Estimates from a network trained on simulations

ML-r²SCAN+rVV10 with HSE06 band edges run on cubic BaO(100)/monoclinic YNbO4(010) interface finished: VBO (BaO − YNbO4) = 2.25 eV